Machine-learning estimates, not calculations

Compound  Functional  Remark  Work of separation [J/m²]
AlSb(110) (F-43m) covered by MnBi(10-10) (P6₃/mmc)  ML-estimated r²SCAN+rVV10  this method failed a lab check: work of separation  1.25
Sc₂C(10-10) (P-3m1) covered by YAg(111) (Pm-3m)  ML-estimated r²SCAN+rVV10  -  2.03
Ba₂PdF₆(100) (Cmce) covered by MoP(10-10) (P-6m2)  ML-estimated r²SCAN+rVV10  this method failed a lab check: work of separation  0.77
Al(001) on NbB(111) (CrB structure)  ML-estimated r²SCAN+rVV10  this method has passed no lab check, and failed one on pairs that react  3.49
CoPt(100) (P4/mmm) covered by MoO₂(101) (P4₂/mnm)  ML-estimated r²SCAN+rVV10  -  2.54
Pm-3m SrHg(111) on Fm-3m Fe3Al(100)  ML-estimated r²SCAN+rVV10  -  1.96
R-3m Bi2Te3(0001) on P63/mmc Na3P(0001)  ML-estimated r²SCAN+rVV10  -  0.45
P63/mmc Mo2GaC(0001) on Fm-3m CaF2(110)  ML-estimated r²SCAN+rVV10  this method failed a lab check: work of separation  0.94